# Predictions of a model fitted to DFT for materials that may not exist

| crystal | space group | method | strongest infrared line's intensity [km/mol] |
|---|---|---|---|
| monoclinic BaAg2GeTeS3 | Cm | ML-r2SCAN+rVV10 and r2SCAN | 419 |
| hexagonal WSi3S8 | P-6m2 | ML-r2SCAN+rVV10 and r2SCAN | 951 |
| Ruddlesden-Popper K3Zn2F7 | - | ML-r2SCAN+U and HSE06 | 687 |
| triclinic Sr2As6O11 | P1 | ML-DFT (r2SCAN) | 1436 |
| rhombohedral Na2Li16SeO11 | R-3c | ML-DFT (r2SCAN) | 3435 |
| BaAg2GeSeS3 | Cm | ML-r2SCAN+rVV10 and r2SCAN | 384 |
| rhombohedral CsFe3V2O10 | R3 | ML-r2SCAN+U and HSE06 | 6071 |
| SrAgBiS3 | P21/m | ML-r2SCAN+rVV10 and r2SCAN | 786 |
| Na8CaMg3Si4 | P-43m | ML-DFT (r2SCAN) | 3164 |
| monoclinic KLi2Dy3BTe3N3 | P2 | ML-DFT (r2SCAN) | 2047 |
| triclinic Sr2BiInTe5 | P1 | ML-r2SCAN+rVV10 and r2SCAN | 287 |
| triclinic TcH3Si2O2Br2 | P-1 | ML-r2SCAN+rVV10 and HSE06 | 866 |
| triclinic CsAgP2S6 | P-1 | ML-r2SCAN+rVV10 and r2SCAN | 834 |
| rhombohedral Rb3MnCrO8 | R3m | ML-DFT (r2SCAN) | 1696 |
| trigonal PrYScBiSe6 | P-3m1 | ML-r2SCAN+rVV10 and r2SCAN | 1403 |
| KMg2Cl5 | I4/mcm | ML-r2SCAN+rVV10 and r2SCAN | 468 |
| ZnSnO3 | Amm2 | ML-DFT (r2SCAN) | 803 |
| orthorhombic Na2TcMoO6 | Pnma | ML-r2SCAN and HSE06 | 3645 |
| tetragonal Al2SbP | I-42d | ML-DFT (r2SCAN) | 728 |
| triclinic SrCaGaSbO6 | P1 | ML-DFT (r2SCAN) | 801 |
| CaPb2SnS4 | P2/m | ML-DFT (r2SCAN) | 1968 |
| tetragonal Zn4Te3Se | P-4m2 | ML-DFT (r2SCAN) | 408 |
| triclinic Hg3H5C3O2 | P-1 | ML-r2SCAN+rVV10 and HSE06 | 1334 |
| C10H16GdBr10 | P-1 | ML-r2SCAN+U+rVV10 and HSE06 | 623 |
| monoclinic Zn2(SO4)(TeO3) | P21 | ML-DFT (r2SCAN) | 1021 |
| B4MnOS6 | P63mc | ML-r2SCAN and HSE06 | 2484 |
| trigonal Sm2MgSc4Se10 | P-31c | ML-r2SCAN+rVV10 and r2SCAN | 2101 |
| monoclinic Be2Sn2AsSb3 | C2 | ML-r2SCAN+rVV10 and r2SCAN | 292 |
| Bi2Lu4O9 | Pbam | ML-PBEsol+U | 2293 |
| rhombohedral RbSmTe2 | R-3m | ML-r2SCAN+rVV10 and r2SCAN | 466 |
| triclinic ZrBi3As3Pb2O16 | P1 | ML-DFT (r2SCAN) | 2280 |
| ScAsO3 | P1 | ML-DFT (r2SCAN) | 753 |